Estimates for ideal, clean interfaces

Compound & Functional & Remark & Work of separation [J/m²] \\
\hline
Re(0001)/Y$_{2}$Si$_{2}$O$_{7}$(111) & estimated r2SCAN+rVV10 & this method failed a lab check: a work of adhesion's change between two substrates & 1 \\
monoclinic Sr$_{2}$Ru$_{3}$O$_{10}$(10$\bar{1}$)/face-centered cubic Al(110) & estimated r2SCAN+rVV10 & - & 4.7 \\
body-centered cubic V(110)/cubic GaAs(100) & estimated r2SCAN+rVV10 & this method failed a lab check: work of separation & 3.3 \\
hexagonal Co(0001)/cubic KCl(100) & estimated r2SCAN+rVV10 & this method failed a lab check: work of separation & 0.4 \\
P6/mmm AlB2(10-11) on Pnma PdGe(111) & estimated r2SCAN+rVV10 & - & 2.2 \\
Pm-3n V3Sn(110) on Pm-3m LiTl(110) & estimated r2SCAN+rVV10 & - & 2.5 \\
tetragonal CuAl$_{2}$(211)/hexagonal AuSn(10$\bar{1}$0) & estimated r2SCAN+rVV10 & - & 1.7 \\
orthorhombic Pt$_{3}$Ge$_{2}$(100)/hexagonal Zr$_{5}$Al$_{3}$C(10$\bar{1}$1) & estimated r2SCAN+rVV10 & - & 4.2 \\
Cu3Au-type VIr$_{3}$(111)/cubic ZrIr$_{3}$(111) & estimated r2SCAN+rVV10 & - & 6.2 \\
monoclinic Ta$_{6}$S(100)/orthorhombic Ge$_{2}$ON$_{2}$(110) & estimated r2SCAN+rVV10 & this method failed a lab check: work of separation & 3.1 \\
cubic YbHg(110)/orthorhombic Y$_{3}$TaO$_{7}$(100) & estimated r2SCAN+rVV10 & this method failed a lab check: work of separation & 1.7 \\
P63/mmc Ti(10-10) on Pm-3m TiRe(110) & estimated r2SCAN+rVV10 & - & 5 \\
tetragonal TaTe$_{4}$(100)/bct In(110) & estimated r2SCAN+rVV10 & - & 0.7 \\
hexagonal CaAgAs(10$\bar{1}$0)/rhombohedral Bi$_{2}$Se$_{3}$(0001) & estimated r2SCAN+rVV10 & - & 0.7 \\
hexagonal ZrNi$_{3}$(0001)/orthorhombic CuSe$_{2}$(101) & estimated r2SCAN+rVV10 & - & 2.7 \\
zinc-blende BN(110)/chalcopyrite AgGaTe$_{2}$(101) & estimated r2SCAN+rVV10 & - & 0.4 \\
hexagonal TaSi$_{2}$(10$\bar{1}$0)/orthorhombic PbBr$_{2}$(100) & estimated r2SCAN+rVV10 & this method failed a lab check: work of separation & 1.1 \\
cubic ScAuSn(100)/cubic GaN(110) & estimated r2SCAN+rVV10 & - & 1.8 \\
tetragonal HfSiS(001)/hexagonal YCu$_{5}$(0001) & estimated r2SCAN+rVV10 & - & 1.7 \\
cubic Laves phase MgCu$_{2}$(100)/anti-K2NiF4-type Ca$_{4}$Bi$_{2}$O(001) & estimated r2SCAN+rVV10 & this method failed a lab check: work of separation & 1.6 \\
orthorhombic Cu$_{2}$SnTe$_{3}$(101)/rhombohedral Bi$_{3}$Se$_{4}$(0001) & estimated r2SCAN+rVV10 & - & 0.5 \\
hexagonal Zr(0001)/wurtzite-derived Mg$_{2}$PN$_{3}$(100) & estimated r2SCAN+rVV10 & this method failed a lab check: work of separation & 2 \\
CsCl-type HoMg(110)/cubic Si(100) & estimated r2SCAN+rVV10 & this method failed a lab check: work of separation & 2.7 \\
cubic NbC(100)/cubic MgAg(110) & estimated r2SCAN+rVV10 & - & 1.8 \\